Estimated by a model fitted to DFT

When a Mo2N(101) [I41/amd]/FeNi(101) [P4/mmm] junction is calculated with ML-estimated r2SCAN+rVV10, the work of separation per unit area is 4.56 J/m^2.
We ran ML-estimated r2SCAN+rVV10 on Pnma GdGaO3(001) on I-42d CuInS2(110) and found that its work of separation per unit area is 1.32 J/m^2.